crystal	space group	method	mean κ$_{lat}$ at 300 K with no phonon–isotope scattering (r2SCAN phonon BTE) [W m⁻¹ K⁻¹]
K$_2$Pd$_3$S$_4$	P6$_2$22, #180	ML-r2SCAN	1.33